| formula | symmetry | functional | result |
|---|---|---|---|
| silver phosphide AgP | P-6m2, No. 187 | ML-r2SCAN, from the Fermi surface | mean plasma frequency 5.8 eV |
| gold thallium phosphide Au3Tl3P2 | R-3m, No. 166 | ML-r2SCAN meta-GGA | plasma frequency 3.3 eV |
| cobalt platinum telluride CoPt2Te6 | C2/m, No. 12 | ML-r2SCAN+rVV10 | plasma frequency 2.9 eV |
| zirconium nickel ruthenium nitride Zr6Ni2Ru4N | Fd-3m, No. 227 | ML-r2SCAN meta-GGA | plasma frequency 1.9 eV |